Estimates, from a fitted model

For each compound: ML-estimated band gap [eV]; ML-estimated formation enthalpy [eV/atom]
ZrI$_{1.8}$Br$_{0.2}$ [P2$_1$/m, #11] is 0.71 -1.1
Na$_4$Ge$_3$Sb$_5$P$_3$O$_{23}$ is 4.02 -2.0
Sm(AgS)3 is 1.77 -0.9
CdH$_3$C$_3$O$_7$ is 4.32 -1.2
Cs2ZnSn3Te8 is 1.16 -0.54
Au$_4$F$_5$ is 1.86 -0.72
CuH$_5$B$_2$S [P2$_1$/c, #14] is 3.94 -0.09
In$_{0.4}$C$_{0.6}$N is 3.19 0.17
Ba$_2$SeO$_4$ is 4.51 -2.5
CsSe$_2$Au is 1.55 -0.64
Pt$_{0.776}$Pd$_{0.194}$S$_2$ is 0.77 -0.35
HgAg$_2$GeSe$_4$ is 0.95 -0.23
Li$_{1.85}$Mg$_{0.044}$Zn$_{1.056}$GeS$_{4.1}$ [I-4, #82] is 3.23 -1.0
PtTlP$_2$S$_6$ is 1.83 -0.39
Cd$_3$Tl$_2$Te$_4$ is 1.30 -0.40
Tl$_2$CeAs$_2$S$_7$ is 1.85 -0.66
Na$_2$CF$_6$ is 9.55 -2.6
BaKAsO$_4$ is 5.43 -2.4
Gd$_3$Mg$_{0.5}$SiTe$_{0.15}$S$_{6.85}$ is 2.70 -1.9
BaV4Se9 is 0.30 -1.0
Cu$_2$PdGeS$_4$ is 1.44 -0.42
Rb$_{0.95}$Cs$_{0.05}$Br is 6.99 -2.0
SnCdSb$_2$ is 0.09 -0.05
SnMgSrRb$_2$S$_5$ is 2.94 -1.5